Estimates, from a fitted model

The room-temperature ML-estimated atomic volume Ω in Ni2CO4 is 9.4 Å³.
The room-temperature ML-estimated atomic volume Ω in Ba3GaSe6Cl9 is 28 Å³.
The room-temperature ML-estimated atomic volume Ω in Zr4Cu2AsH12Cl5 is 15.1 Å³.
The room-temperature ML-estimated atomic volume Ω in PFeTe2O8 is 13.3 Å³.
The room-temperature ML-estimated atomic volume Ω in KC6Br4O2 is 20 Å³.
The room-temperature ML-estimated atomic volume Ω in Ca2NiSi2O7 is 12.4 Å³.
The room-temperature ML-estimated atomic volume Ω in Cs2ZnSb12 is 35 Å³.
The room-temperature ML-estimated atomic volume Ω in CsHo2Na3Te5 is 34 Å³.
The room-temperature ML-estimated atomic volume Ω in Nb4NiSe8 is 18.8 Å³.
The room-temperature ML-estimated atomic volume Ω in N10H4V2O3 is 10.9 Å³.
The room-temperature ML-estimated atomic volume Ω in Na19Cd7C4H19N4O19 is 13.2 Å³.
The room-temperature ML-estimated atomic volume Ω in Yb11La4O22 is 14.3 Å³.